Machine-learning estimates, not calculations

GaN (gallium nitride), pair made of a substitutional W impurity at the Ga site and a vanadium interstitial / ML-predicted HSE06 (remark: shallow levels aren't counted) / ε(+1/0) − Ev 2.65 eV
monoclinic HfO2 [P21/c], In on Hf's site next to Y on Hf's site / surrogate HSE06 (remark: shallow levels aren't counted) / Ec − ε(+1/0) 5.41 eV
4H-SiC [P63mc], Cl on C's site next to Cu on C's site / estimated HSE06 (remark: shallow levels aren't counted) / ε(-1/-2) − Ev 2.98 eV
monoclinic ZrO2 [P21/c], Mg on Zr's site next to Y on Zr's site / ML-estimated HSE06 (remark: shallow levels aren't counted) / Ec − ε(-1/-3) 3.51 eV
α-quartz silica, Ga_Si-Sr_Si associate / estimated HSE06 / E_bind (Ga_Si^{0} + Sr_Si^{0} ⇌ (Ga_Si–Sr_Si)^{0}, positive means attraction) 1.95 eV
sapphire (aluminum oxide), As_Al-B_Al associate / ML-HSE06 (remark: shallow levels aren't counted) / ε(+3/+2) − Ev 0.02 eV